At the ML-DFT (r2SCAN) level, Sr2AgAu3Sn4 in P-4m2, tetragonal shows a ħω_p of 5.1 eV.
At the ML model of a learned potential level, a-Mg0.48Ti0.41Si0.11Ox shows a ρ of 3.6 g/cm^3.
At the ML-DFT (r2SCAN) level, Dy4CoB3 in I4/mcm, tetragonal shows a bulk modulus K of 79 GPa.
At the ML-r2SCAN+rVV10 level, CuZn(110) on LaScO3(100) (orthorhombic perovskite structure) (remark: this method failed a lab check) shows a work of separation of 1.1 J/m².
At the ML-r2SCAN+rVV10 level, BiIrSe4 in Pmn21, orthorhombic shows an electron band mass of 0.5 m0.
According to ML-DFT (r2SCAN), TlGaF4(100) surface in C2/c, monoclinic has a γ_surf of 0.2 J/m².
According to ML-DFT (r2SCAN), Cs4AsS5 in C2/m (remark: without LO-TO splitting) has a maximum zone-center phonon frequency (no LO-TO splitting) of 468 1/cm.
According to ML-r2SCAN+rVV10, La3Mg7Sn4 in P1, triclinic has a bulk modulus K of 51 GPa.